Ga4ZnAl3Y2 [No. 115] by ML-r2SCAN meta-GGA => plasma frequency 4.5 eV
Pa3Ca9Na3O14 [No. 10] by ML-r2SCAN meta-GGA => bulk modulus 99 GPa
PbScPdRhBa [No. 129], (101) facet by ML-r2SCAN meta-GGA => surface energy 0.8 J/m2
In2SiSe4 [No. 23] by ML-r2SCAN and r2SCAN+rVV10 => electronic permittivity 7.5